Output of a DFT surrogate for materials that may not exist (not simulated directly)

When CoSi(111) (P213) deposited on Sb2Te2Se(0001) (R-3m) is calculated with ML-r2SCAN+rVV10 (remark: this method failed a lab check), the work of separation is 1.4 J/m^2.
When CaF2(111) (Fm-3m) deposited on WSi2(110) (I4/mmm) is calculated with ML-r2SCAN+rVV10 (remark: this method failed a lab check), the work of separation is 0.7 J/m^2.
When BaMg2Bi2(0001) (P-3m1) deposited on HfGe2(021) (Cmcm) is calculated with ML-r2SCAN+rVV10 (remark: this method failed a lab check), the work of separation is 0.9 J/m^2.
When AlP(110) (F-43m) deposited on CdS(110) (F-43m) is calculated with ML-r2SCAN+rVV10 (remark: this method failed a lab check), the work of separation is 1.4 J/m^2.
When Ir2P(111) (Fm-3m) deposited on Al(111) (Fm-3m) is calculated with ML-r2SCAN+rVV10 (remark: this method failed a lab check), the work of separation is 3.8 J/m^2.
When P213 PtAl(110) on P3221 SiO2(01-11) is calculated with ML-r2SCAN+rVV10 (remark: this method failed a lab check), the work of separation is 1.8 J/m^2.
When Pd3Sn(110) (Pm-3m) deposited on Ba3In2O6(001) (I4/mmm) is calculated with ML-r2SCAN+rVV10 (remark: this method failed a lab check), the work of separation is 1.3 J/m^2.
When MnAs(10-10) (P63/mmc) deposited on Na3As(0001) (P63/mmc) is calculated with ML-r2SCAN+rVV10 (remark: this method failed a lab check), the work of separation is 0.6 J/m^2.